Estimates, from a fitted model

Columns: ML-estimated thermal conductivity [W/(cm K)]; ML-estimated volume per atom V₀ [Å³/atom]
TaSiRh2 0.102, 14.03
ZnGeP0.93As1.07 0.090, 21.3
ZrSbPt 0.050, 19.43
Pnnm Bi3KO5 0.0141, 18.44
YBa4B3O10 0.0162, 15.19
GdTbO3 0.0225, 14.40
Al0.9Cl0.1N 0.137, 11.38
DyCd2 0.251, 24.0
Fe6Sb 0.133, 13.09
Bi3KSb2Te6Se2 0.0055, 32.4
P-3 InGe0.8Si0.2Te3 0.0059, 31.8
GaMg3Er6K5Ge8 0.0114, 26.1
AlGa3Te4Rh3Se8 0.0141, 24.2
Tm0.96Te0.8Se0.2 0.084, 26.9
B4.122Si0.1C 0.69, 7.77
GaNa9Se3O15 0.0177, 13.55
Cs4Hf3Se15 0.0065, 31.8
ZnAlGe2 0.230, 19.24
Co3Mn3Ge2S8 0.0237, 18.06
Cd0.03Hg0.97Te 0.0133, 33.6
C2/m Al0.97In0.03Cl3 0.0178, 22.7
MgZrSe3 0.0172, 23.7
Ga4Cr9Te13Se6 0.0142, 24.8
CsAs3CdO9 0.0203, 15.94
Pd3Co3Gd2O9 0.0429, 11.60
CoTa2Ce2Cs2S10 0.0068, 25.8
In2MgGeS6 0.0147, 23.1
Cu0.6392Tl0.0408Ag0.3InTe2 0.0143, 30.7
CuSbSc 0.150, 19.20
GaAs0.45P0.55 0.218, 21.3
CuSrSeO 0.0198, 19.21
I0.01Ag0.99Br 0.0082, 24.3